Estimates, from a fitted model

# ML-estimated band gap [electron volts]; ML-estimated formation enthalpy [eV/atom]
Cs2SeBr6: 2.19 -1.08
EuGaCuS3 (Pnma): 2.19 -1.33
Cd0.26Hg0.74Te: 0.13 -0.23
CdGa4As4S: 1.43 -0.48
Gd3WBr3O6: 3.40 -2.94
Ba0.25Sr0.75Gd2NiO5: 2.66 -3.04
SiAg1.95Na0.05O3: 2.65 -1.63
TlNdTe2: 0.96 -1.19
CuW0.85Cr0.15O4: 2.16 -1.72
K3Nd2Al3O9 (Amm2): 5.52 -3.16
Sr5ZrS6Sb4O7: 2.20 -2.08
Sb1.97Ga0.03Te3: 0.31 -0.13
SnAs4Se7: 1.17 -0.20
HgKPSe3: 2.12 -0.57
InP0.96Sb0.04: 1.25 -0.34
Sr2MgMo0.94Te0.06O6: 2.66 -2.86